| crystal | symmetry | functional | remark | result |
|---|---|---|---|---|
| SiGe (Ge content 31.25%)/SiGe (Ge content 46.875%) interface, strained to AlP (001) | - | ML-HSE06 + SOC | this method failed a lab check | barrier height for electrons going from the first layer to the second layer 0.06 eV |
| TlCr2RhO8 | P4mm | ML-r2SCAN | - | formation energy from the elements -1.49 eV per atom |
| SrSn0.25Ti0.75O3/SrZrO3 interface, strained to Sr0.5Pb0.5TiO3 (001) | - | an ML model of a dielectric-dependent hybrid + SOC | this method failed a lab check | barrier height for holes going from the first layer to the second layer 0.52 eV |
| Co1 Mo2 Pt1 | P-31m, No. 162 | ML-r2SCAN | - | estimated energy band gap 0.00 eV |